Approximate values from a learned model (not simulated directly)

Gd6Na2N2Te7 (C2/m); ML-r2SCAN+rVV10; gap slope with pressure -60 meV/GPa
As2S3 (Pmn21); ML-r²SCAN; gap slope with pressure -105 meV/GPa
CsHoSe2 (P63/mmc); ML-r2SCAN+rVV10 (remark: 4f levels left out); gap slope with pressure -50 meV/GPa
Rb3CrCl6 (P-31c); ML-r2SCAN+U; gap slope with pressure 10 meV/GPa
V3Sn5O12Br (P63/m); ML-r²SCAN; gap slope with pressure -95 meV/GPa
C14H24F4N4Ti (P-1); ML-r2SCAN+rVV10; gap slope with pressure -57 meV/GPa
ordered InSe0.5S0.5 (P-4m2); ML-r²SCAN; gap slope with pressure -100 meV/GPa
Cs5Ga3Te5Pb (Pmma); ML-r2SCAN+rVV10; gap slope with pressure -22 meV/GPa
TiH6N6O5 (P-1); ML-r2SCAN+rVV10; gap slope with pressure -38 meV/GPa
InIrY2O6 (C2/c); ML-r2SCAN+U; gap slope with pressure 25 meV/GPa
BiAlPd2Hf2 (I-42d); ML-r²SCAN; gap slope with pressure 10 meV/GPa
Zn4SrBaP4O16 (P21/c); ML-r²SCAN; gap slope with pressure 48 meV/GPa
SnGd2O5 (C2/c); ML-r2SCAN+U; gap slope with pressure 36 meV/GPa
AgHgSCl (Pmma); ML-r2SCAN+rVV10; gap slope with pressure 33 meV/GPa
Mo3Y2O12 (P-421m); ML-r²SCAN; gap slope with pressure 18 meV/GPa